Li$_3$LaBi$_2$Se$_6$ (space group C2/m) was studied in ML-r2SCAN shifted to the HSE06 gap, where its Abbe number equals 6.26.

C14H12N2O4SCa (space group P-1) was studied in ML-r2SCAN+rVV10 shifted to the HSE06 gap, where its Abbe number equals 15.5.

Within ML-r2SCAN+rVV10 shifted to the HSE06 gap, Tl$_3$TiCl$_7$ (space group Cm) is found to have a Abbe number of 8.3.

Within ML-r2SCAN shifted to the HSE06 gap, Bi$_2$ZnSnO$_6$ (space group P2$_1$/c) is found to have a Abbe number of 19.5.

Within ML-r2SCAN shifted to the HSE06 gap, TmLuSe$_2$S$_2$O$_2$ (space group Pnma) is found to have a Abbe number of 9.4.

Zn$_2$TeS (space group P$\bar{4}$m2) was studied in ML-r2SCAN shifted to the HSE06 gap, where its Abbe number equals 11.4.

Within ML-r2SCAN+rVV10 shifted to the HSE06 gap, CdHfBr$_6$ (space group R$\bar{3}$) is found to have a Abbe number of 18.6.

Within ML-r2SCAN shifted to the HSE06 gap, YCoCuAg2F9 (space group C2/m) is found to have a Abbe number of 33.7.